Machine-learning estimates for possibly hypothetical materials (not simulated directly).

crystal, space group, functional, conduction-band effective mass [m0]
Na5TaPo4Cl2, #2, ML-r2SCAN+rVV10, 1.4
Ba2CeAg5Te6, C2/m, ML-DFT (r2SCAN), 3
Na14Ti7I2O26, P4/mcc, ML-DFT (r2SCAN), 2.5
Ac2MnSnSe5, #36, ML-r2SCAN+rVV10, 0.6
Ba3Sr3Bi4O14, C2/c, ML-r2SCAN+rVV10, 0.4
Rb3Ca2CdBr9, #164, ML-r2SCAN+rVV10, 0.4
Pr6Ti2O6Se7, #25, ML-DFT (r2SCAN), 1.5
6H-perovskite Ba3ZnSb2O9, -, ML-DFT (r2SCAN), 0.4